Surrogate-model predictions

Calculations on Nᵢ–Niᵢ in monoclinic hafnium(IV) oxide with ML-estimated HSE06 (remark: shallow levels aren't counted) yield a transition level above valence band (+5/+4) of 0.68 eV. Calculations on B_{Si}–Ge_{Si} in tetragonal zirconium(IV) silicate [I4₁/amd] with ML-HSE06 yield a binding energy (positive if they attract) (B_Si(0) + Ge_Si(0) → B_Si–Ge_Si(0)) of 0.12 eV. Calculations on Ag migration by the vacancy mechanism in MgO [Fm-3m] (rock-salt, on Mg's site, paired with a vacancy of Mg, charge -2) with ML-predicted HSE06 yield a migration barrier of 2.12 eV. With ML-estimated r2SCAN, we obtain for I migration by the vacancy mechanism in ZrO2 [P21/c] (monoclinic, on O's site, paired with a vacancy of O, charge +3) a migration barrier of 2.44 eV. Calculations on Br on N's site next to interstitial Be in h-BN [P63/mmc] with ML-HSE06 (remark: shallow levels aren't counted) yield a transition level below conduction band (+4/+2) of 4.1 eV. Calculations on migration of the Hf interstitial in diamond-cubic germanium (q = +4) with ML-predicted HSE06 yield a migration barrier of 1.5 eV. With ML-HSE06, we obtain for Ca_{Al}–Sb_{Al} in w-aluminium nitride a binding energy (positive if they attract) (Ca_Al(0) + Sb_Al(+2) → Ca_Al–Sb_Al(+2)) of 0.32 eV. With estimated HSE06, we obtain for I on O's site next to In on Ce's site in ceria (CeO2) [Fm-3m] (remark: shallow levels aren't counted) a transition level above valence band (+6/+4) of 0.3 eV. Calculations on Li_{Si}–Feᵢ in α-quartz silicon(IV) oxide with ML-HSE06 yield a binding energy (positive if they attract) (Li_Si(-2) + Fe_i(+1) → Li_Si–Fe_i(-1)) of 4.42 eV. Calculations on Zn_{Si}–Nᵢ in 4H-carborundum with estimated HSE06 yield a binding energy (positive if they attract) (Zn_Si(-2) + N_i(0) → Zn_Si–N_i(-2)) of 0.39 eV. Calculations on diffusion of the Cu_{Si}-Va_{Si} complex in diamond-cubic elemental silicon (q = 0) with surrogate HSE06 yield a migration barrier of 1.13 eV. Calculations on Mg_{Hf}–Oᵢ in monoclinic ordered Hf₀.₅Zr₀.₅O₂ [Pc] (ordered alloy structure) with ML-predicted HSE06 yield a binding energy (positive if they attract) (Mg_Hf(-2) + O_i(0) → Mg_Hf–O_i(-2)) of 0.51 eV. With estimated HSE06, we obtain for Clᵢ–Oᵢ in bixbyite diindium trioxide a binding energy (positive if they attract) (Cl_i(+1) + O_i(0) → Cl_i–O_i(+1)) of 0.31 eV. Calculations on Hf on Y's site next to Mg on Y's site in cubic Y2O3 [Ia-3] with ML-estimated HSE06 yield a binding energy (positive if they attract) (Hf_Y(0) + Mg_Y(-1) → Hf_Y–Mg_Y(-1)) of 0.17 eV. With surrogate HSE06, we obtain for Mn migration by the interstitial mechanism in Al2O3 [R-3c] (corundum, charge 0) a migration barrier of 2.36 eV. With ML-HSE06, we obtain for Ag on Si's site next to Al on Si's site in beta-Si3N4 [P63/m] (remark: shallow levels aren't counted) a transition level above valence band (-1/-2) of 1.54 eV.